Rough figures, taken from calculations and perturbed at random

approximate HSE06 run on monoclinic ZrO2 (space group P21/c), single Al atom replacing Zr and the C_O substitutional defect on neighbouring sites (remark: the host may rearrange around Al_Zr–C_O(+5); Al_Zr–C_O(+5) may not be converged) finished: ε(+5/+3) referenced to the valence band edge = 2.2 eV
approximate HSE06 run on monoclinic HfO2, F_O-Sr_Hf pair (remark: at or just beyond a band edge in HSE06) finished: ε(-1/-2) − E_V = 5.98 eV
approximate HSE06 run on 4H-SiC, Al on Si's site next to Cl on C's site finished: location of ε(-1/-2) above the valence band edge = 2.51 eV
approximate HSE06 run on wurtzite AlN, Li on Al's site next to Si on Al's site finished: ε(0/-1) above the valence band maximum = 1.46 eV
approximate HSE06 run on corundum (Al2O3), Ca_Al substitution beside substitutional C on the O sublattice finished: ε(-1/-2) referenced to the valence band edge = 5.16 eV
approximate HSE06 run on Hf0.5Zr0.5O2 in hafnia's polar orthorhombic form, with Hf and Zr in alternate (001) planes, first-neighbour pair formed by W occupying one Hf site and the Sr-on-Hf substitution (remark: some electrons of Sr_Hf–W_Hf(-5) may be the host's own; Sr_Hf–W_Hf(-5) may not be converged; some electrons of Sr_Hf–W_Hf(-6) may be the host's own; Sr_Hf–W_Hf(-6) may not be converged) finished: (-5/-6) level measured from the valence band maximum = 5.3 eV
approximate HSE06 run on cubic GaAs, N_As-V_As complex (remark: N_As–v_As can rearrange into a lower defect) finished: position of the +1/-1 level above the VBM = 0.47 eV